Output of a DFT surrogate for known or invented materials (not first-principles results)

compound, space group, system, theory, migration energy [eV]
CaSe, Fm-3m, "Se migration by the interstitial mechanism, path: the easiest", ML-r2SCAN+rVV10 on a learned potential's paths, 0.18
Na2Ac2B2TeO10, #14, "sodium vacancy diffusion, ion charge: 1, path: the easiest", ML-r2SCAN on a learned potential's paths, 0.66